Al3ZrY5Si6(111) surface (Cmmm) by ML-r²SCAN -> E_vac − EF 3.81 eV
LaZn3As3 (P-3m1), at 300 K by ML-r2SCAN+rVV10 -> monoisotopic lattice thermal conductivity 3.5 W/m-K
Li2TaNbO6 (R3), Li migration by the vacancy mechanism, charge: 1, path: the easiest by ML-r2SCAN on a learned potential's paths -> diffusion energy barrier 1.31 eV
Cu4Nb2HfGe4 (P6_3mc) by ML-GGA-PBEsol -> shear modulus G 76 GPa